Machine-learning estimates, not calculations

crystal, method, remark, work of separation [J/m²]
C2/m Nb2Se(001) on R-3m GaGeTe(0001), estimated r2SCAN+rVV10, this method failed a lab check: work of separation, 0.43
tetragonal NbAs(101) deposited on cubic YPd3(110), estimated r2SCAN+rVV10, -, 2.84
tetragonal Ta5Si3(110) deposited on C15 MgCu2(111), estimated r2SCAN+rVV10, -, 3.62
Fm-3m Cu(111) on P-3m1 Rb2PtC2(10-10), estimated r2SCAN+rVV10, this method failed a lab check: work of separation, 0.55
Im-3m Cr(111) on Im-3m Ra(100), estimated r2SCAN+rVV10, -, 1.41
orthorhombic Ni2Ge(100) deposited on cubic LuPd(100), estimated r2SCAN+rVV10, -, 3.4
Ca(111)/Re-terminated ReB2(0001), estimated r2SCAN+rVV10, "this method has passed no lab check, and failed one on pairs that react", 2.42
tetragonal HfO2(001) deposited on cubic SrF2(111), estimated r2SCAN+rVV10, -, 1.43